Estimated by a model fitted to DFT

Q: What does ML-predicted HSE06 give for the P_Si substitutional defect paired with one Ge atom in place of a host Si atom at nearest-neighbour distance in silicon?
A: The energy lowering upon pairing, Ge_Si(0) + P_Si(+1) → Ge_Si–P_Si(+1) is -0.01 eV.